orthorhombic barium digermanide, Al_Ge, under the most favorable growth conditions for the defect | ML-r2SCAN with HSE06 band edges (remark: further charges may be stable) | formation energy with the Fermi level at midgap 0.83 eV
Zn4Ni8Ge3O18 (P-1), O_i, under the most favorable growth conditions for the defect | ML-r2SCAN with HSE06 band edges (remark: further charges may be stable) | formation energy with the Fermi level at midgap 3.31 eV
hafnium zirconate (P-1), O_i, under the most favorable growth conditions for the defect | ML-r2SCAN with HSE06 band edges (remark: further charges may be stable) | formation energy with the Fermi level at midgap 1.92 eV
strontium carbodiimide (R-3m), S_N, under the most favorable growth conditions for the defect | ML-r2SCAN with HSE06 band edges (remark: further charges may be stable) | formation energy with the Fermi level at midgap 3.79 eV
InSb2S4I (C2/m), O_Sb, under the most favorable growth conditions for the defect | ML-r2SCAN+rVV10 with HSE06 band edges (remark: further charges may be stable) | formation energy with the Fermi level at midgap 1.62 eV
Mg3ZnO4 (Pm-3m), Li_Mg, under the most favorable growth conditions for the defect | ML-r2SCAN with HSE06 band edges (remark: further charges may be stable) | formation energy with the Fermi level at midgap -0.66 eV
AgIn3As2Se2 (P-4m2), In_Ag, under the most favorable growth conditions for the defect | ML-r2SCAN+rVV10 with HSE06 band edges (remark: further charges may be stable) | formation energy with the Fermi level at midgap -0.19 eV
Hf6TiSi3SnO21 (P1), V_O, under the most favorable growth conditions for the defect | ML-r2SCAN with HSE06 band edges (remark: further charges may be stable) | formation energy with the Fermi level at midgap 2.37 eV
famatinite InGa3As4, H_i | an ML model of the study of a defect (r2SCAN, against HSE06's band edges) (remark: further charges may be stable) | defect formation energy at mid-gap under the most favorable growth conditions 1.93 eV
Cu2WO4 (P-1), F_O, under the most favorable growth conditions for the defect | ML-r2SCAN with HSE06 band edges (remark: further charges may be stable) | formation energy with the Fermi level at midgap 1.21 eV
Cd2UO5 (C2/c), U_i | an ML model of the study of a defect (r2SCAN, against HSE06's band edges) (remark: further charges may be stable) | defect formation energy at mid-gap under the most favorable growth conditions 2.57 eV
GeSi3 (P-4m2), Al_Ge, under the most favorable growth conditions for the defect | ML-r2SCAN with HSE06 band edges (remark: further charges may be stable) | formation energy with the Fermi level at midgap 0.65 eV
Ba4In2Te2Se5 (P4/mbm), Sm_Ba | an ML model of the study of a defect (r2SCAN+rVV10, against HSE06's band edges) (remark: further charges may be stable) | defect formation energy at mid-gap under the most favorable growth conditions 0.64 eV
AlP (F-43m), N on P's site, in the growth that favours it most | ML-r2SCAN with HSE06 band edges (remark: further charges may be stable) | formation energy with the Fermi level at midgap 1.61 eV
boron monophosphide (F-43m), Si_B | an ML model of the study of a defect (r2SCAN, against HSE06's band edges) (remark: further charges may be stable) | defect formation energy at mid-gap under the most favorable growth conditions 1.37 eV
Sr4SiGe3N8 (P-3m1), Li on Sr's site, in the growth that favours it most | ML-r2SCAN with HSE06 band edges (remark: further charges may be stable) | formation energy with the Fermi level at midgap 1.24 eV
terbium pyrosilicate (P21/m), Ga_Si, under the most favorable growth conditions for the defect | ML-r2SCAN with HSE06 band edges (remark: further charges may be stable) | formation energy with the Fermi level at midgap 0.17 eV
tellurium(VI) oxide (Pbcm), Br_Te | an ML model of the study of a defect (r2SCAN, against HSE06's band edges) (remark: further charges may be stable) | defect formation energy at mid-gap under the most favorable growth conditions 4.62 eV
NpZn2AlSe4 (I-42m), Np vacancy, in the growth that favours it most | ML-r2SCAN with HSE06 band edges (remark: further charges may be stable) | formation energy with the Fermi level at midgap 0.70 eV
AgCuAl2Te4 (I-4), Sn_Al, under the most favorable growth conditions for the defect | ML-r2SCAN+rVV10 with HSE06 band edges (remark: further charges may be stable) | formation energy with the Fermi level at midgap 0.86 eV
Zn4Te3Se (P-43m), interstitial H | an ML model of the study of a defect (r2SCAN+rVV10, against HSE06's band edges) (remark: further charges may be stable) | defect formation energy at mid-gap under the most favorable growth conditions 2.13 eV
Cs9Mn2Zn4F21 (Pbca), interstitial Cs, in the growth that favours it most | ML-r2SCAN with HSE06 band edges (remark: further charges may be stable) | formation energy with the Fermi level at midgap 2.38 eV
RaTiO3 (P-1), F on O's site, in the growth that favours it most | ML-r2SCAN with HSE06 band edges (remark: further charges may be stable) | formation energy with the Fermi level at midgap -0.62 eV
ZrTiO4 (P-1), Ti on Zr's site, in the growth that favours it most | ML-r2SCAN with HSE06 band edges (remark: further charges may be stable) | formation energy with the Fermi level at midgap 0.44 eV
La2ScTmO6 (P21/c), Zr_La, under the most favorable growth conditions for the defect | ML-r2SCAN with HSE06 band edges (remark: further charges may be stable) | formation energy with the Fermi level at midgap 0.05 eV
InGaAlSb3 (Imm2), Tm_In, under the most favorable growth conditions for the defect | ML-r2SCAN+rVV10 with HSE06 band edges (remark: further charges may be stable) | formation energy with the Fermi level at midgap 1.90 eV
Tb(SO3)Cl (Pnma), Fe on Tb's site, in the growth that favours it most | ML-r2SCAN with HSE06 band edges (remark: further charges may be stable) | formation energy with the Fermi level at midgap 0.70 eV
hafnium dioxide (P-3m1), V_Hf, under the most favorable growth conditions for the defect | ML-r2SCAN+rVV10 with HSE06 band edges (remark: further charges may be stable) | formation energy with the Fermi level at midgap 3.18 eV
Ba7Sr7Cu16GeO24 (P21/c), La_Ba, under the most favorable growth conditions for the defect | ML-r2SCAN with HSE06 band edges (remark: further charges may be stable) | formation energy with the Fermi level at midgap 1.13 eV
Cr3GaO6 (Ia-3), Cl_O, under the most favorable growth conditions for the defect | ML-r2SCAN with HSE06 band edges (remark: further charges may be stable) | formation energy with the Fermi level at midgap 2.58 eV
Ga3ScN4 (Pm), N_Sc, under the most favorable growth conditions for the defect | ML-r2SCAN with HSE06 band edges (remark: further charges may be stable) | formation energy with the Fermi level at midgap 7.22 eV
CaGa2As2 (R-3m), C on As's site, in the growth that favours it most | ML-r2SCAN with HSE06 band edges (remark: further charges may be stable) | formation energy with the Fermi level at midgap 1.14 eV